About these data: all values are estimated by a machine-learned model of the named method and are neither calculated nor measured. Some random noise has been added.

Entry for the interface between Ir(001) and Bi2O3(010) (bismite structure) containing C at 7.5 atoms per nm² (remark: not checked against measurements): estimated r2SCAN interfacial work of separation = about 0.4 J/m2.
Estimated r2SCAN+rVV10 | GeO2(110) (rutile structure) coated with Os(0001), with 8.4 Cl atoms per square nanometre at the boundary (remark: this method failed a lab check: a work of adhesion's change between two substrates) | work of separation (relaxed, with the impurity staying on whichever surface gives the lower energy) | 0.2 J/m2
The entry for the Ag(111)/Ti5Si3(10-10) (Mn5Si3 structure) stack with Cl impurities at 1.1e15 cm⁻² between the layers (remark: not checked against measurements) records the estimated r2SCAN interfacial work of separation as about 0.5 J/m².
Estimated r2SCAN predicts the work of separation (relaxed, with the impurity staying on whichever surface gives the lower energy) for Li(110) bonded to ζ-Fe2N-type Mo2C(111) with 13.3 atoms/nm² of S in between (remark: not checked against measurements) to be 1.1 J/m².
